amorphous B1O0.91N0.39 on Ge by ML-r2SCAN with hybrid band edges (remark: a learned potential made the glass; this method failed a lab check) → E_c(B₁O₀.₉₁N₀.₃₉) - E_c(Ge) 4.48 eV
ZrPdB [P321] by ML-r2SCAN → ω_p 2.24 eV
(1 1 0) Zn₄In₅ surface [I4/mmm] by ML-RPBE → H adsorption energy (RPBE) 0.46 eV
CaMg₂Ga₆O₁₂ [P6̄] by ML-HSE06 → static ε_r 18.3
InTc₄Mo₄Ir₃Ru₁₂ [F4̄3m] by ML-r2SCAN → ω_p 3.71 eV
amorphous La₂O₃–TiO₂–Ta₂O₅–ZrO₂ (59.2 mol% La₂O₃, 20 mol% TiO₂, 7.5 mol% Ta₂O₅, 13.3 mol% ZrO₂) by ML-r2SCAN with HSE06's shift (remark: a learned potential made the glass; this method failed a lab check) → estimated optical gap E_opt from Tauc extrapolation 4.78 eV
amorphous Fe₆₅Nb₉P₂₆ (at.%) by ML-r2SCAN (remark: a learned potential made the glass; the modulus is about 15% above a fully relaxed glass's) → modulus of elasticity in tension 152 GPa
Si28.6Al10.1O39.2N22.1 glass by ML-r2SCAN+rVV10 (remark: a learned potential made the glass) → formation energy per atom (E_form) -2.24 eV atom⁻¹
Pd(001) on LaInO3(100) (orthorhombic perovskite structure) by ML-r2SCAN+rVV10 with HSE06 band edges → n-type barrier height 2.00 eV
NbPd3 on Si(001) by ML-r2SCAN with HSE06 band edges (remark: this method failed a lab check) → n-type barrier height 0.56 eV
Zr in Mo at 900 K by ML-r2SCAN → grain boundary segregation free energy -0.58 eV
Zr₂TiAg₁₅ [Pmma] by ML-r2SCAN → estimated energy gap 0.00 eV
orthorhombic LaYO₃(110)/pyrite-type RuTe₂(111) by ML-r2SCAN+rVV10 with HSE06 band edges → E_v(LaYO₃) - E_v(RuTe₂) -1.42 eV
(0 0 1) Ti₂Ni₃Si₄ surface [Cmce] by ML-r2SCAN → surface formation energy 2.04 J/m^2
Li₂MgBr₄ [Cmmm], Se-for-Br substitution by ML-DD-RSH-CAM (remark: further charges may be stable) → trap level E_t − E_v (0/-1) 2.89 eV
Ta₂Nb₄AlPt [P4/m] by ML-r2SCAN → formation energy -0.31 eV atom⁻¹
interface of GaAs with Zn₀.₆₈₇₅Cd₀.₃₁₂₅Se (substrate: GaAs(001)) by ML-HSE06 + spin-orbit coupling (remark: this method failed a lab check) → E_v(GaAs) - E_v(Zn₀.₆₈₇₅Cd₀.₃₁₂₅Se) 0.78 eV
rock-salt TmN(100)/cubic BeSe(110) by ML-r2SCAN+rVV10 with HSE06 band edges (remark: 4f levels left out) → E_v(TmN) - E_v(BeSe) 1.37 eV
trigonal MgCl₂(0001)/rhombohedral CaMgC₂O₆(101̄4) by ML-r2SCAN+rVV10 with HSE06 band edges → E_v(MgCl₂) - E_v(CaMgC₂O₆) -1.05 eV
Gd₃Ni₆Pd₂ [Im3̄m] by ML-r2SCAN → estimated energy gap 0.00 eV
InAlTe₃ [Cc], Au-for-Te substitution by ML-r2SCAN with HSE06 band edges (remark: further charges may be stable) → trap level E_t − E_v (+1/0) 0.50 eV
Cs₂Mg₂Be₁₄Hg₂Te₁₉ [P1] by ML-HSE06 → estimated energy gap 2.30 eV
Mg₃BN₃ [P4/mmm], C-for-N substitution, in the growth that favours it most by ML-r2SCAN with HSE06 band edges (remark: further charges may be stable) → defect formation enthalpy with the Fermi energy at midgap 0.58 eV
Cd₂SiO₄ [Pnma] by ML-r2SCAN → electronic contribution to the dielectric constant 3.46